orthorhombic CaAuSi2 [Cmcm]; ML-DFT-r2SCAN; elastic tensor component C66: 37.4 GPa
tetragonal ScYSn4 [I-4m2]; ML-DFT-r2SCAN; elastic tensor component C66: 51.7 GPa
tetragonal Pt5AlP [P4/mmm]; ML-DFT-r2SCAN; elastic tensor component C66: 142.8 GPa
tetragonal Zn2Cu2SnGe [I4/mmm]; ML-DFT-r2SCAN; elastic tensor component C66: 30.4 GPa
Nb8Fe25Ru12Pt5 [P4mm]; ML-DFT-r2SCAN; elastic tensor component C66: 79.1 GPa
triclinic AsTeS2 [P1]; ML-r²SCAN+rVV10; elastic tensor component C66: 4.7 GPa
C20H28SnNa2O26 [P-1]; ML-r²SCAN+U+rVV10; elastic tensor component C66: 11.9 GPa
TaRh5Ge4 [P4/mmm]; ML-DFT-r2SCAN; elastic tensor component C66: 57.7 GPa
CaSr3Sb [I4mm]; ML-r²SCAN+rVV10; elastic tensor component C66: 16.7 GPa
monoclinic Ca5BiTe5 [C2/m]; ML-DFT-r2SCAN; elastic tensor component C66: 20.0 GPa
monoclinic VO2(IO3) [Pc]; ML-DFT-r2SCAN; elastic tensor component C66: 26.7 GPa
monoclinic Ca3AlCrMoO9 [C2/c]; ML-r²SCAN+U; elastic tensor component C66: 93.8 GPa
Ca2Pd5Ga [Cmcm]; ML-DFT-r2SCAN; elastic tensor component C66: 35.8 GPa
CaEu2Cu2O6 [C2/c]; ML-DFT-r2SCAN; elastic tensor component C66: 60.3 GPa
orthorhombic Th4In4AgTe12Pd3 [Cmmm]; ML-r²SCAN+rVV10; elastic tensor component C66: 24.7 GPa
orthorhombic YNiSc2Al2 [Cmcm]; ML-DFT-r2SCAN; elastic tensor component C66: 51.2 GPa
orthorhombic Ba5TaMo4Pt2 [Amm2]; ML-DFT-r2SCAN; elastic tensor component C66: 14.5 GPa
triclinic C8H7CoN3OMn2 [P-1]; ML-r²SCAN+rVV10; elastic tensor component C66: 12.9 GPa
V4Mo3Ni [P4/mmm]; ML-DFT-r2SCAN; elastic tensor component C66: 66.8 GPa
orthorhombic Bi2O2(SO4) [P21212]; ML-r²SCAN+rVV10 and r²SCAN; elastic tensor component C66: 33.9 GPa
orthorhombic Sr2Ag8Ir10O33 [Pmma]; ML-DFT-r2SCAN; elastic tensor component C66: 82.3 GPa
Rb9LaY2CoGe12 [Cmcm]; ML-DFT-r2SCAN; elastic tensor component C66: 10.7 GPa
orthorhombic La4ScTi3V6Pt3 [Ama2]; ML-DFT-r2SCAN; elastic tensor component C66: 35.2 GPa
tetragonal NiCo4Al5 [P4/mmm]; ML-DFT-r2SCAN; elastic tensor component C66: 150.8 GPa